Task: estimate the ML-r2SCAN+U result for MnO24Pd3S3Sc6 [No. 2] (T = 300 K).
Answer: lattice thermal conductivity (c) 2.85 W/(m K)

Q: What does ML-r2SCAN meta-GGA give for Ir3RuTe8 [No. 164]?
A: The elastic constant (C44) is 32.7 GPa.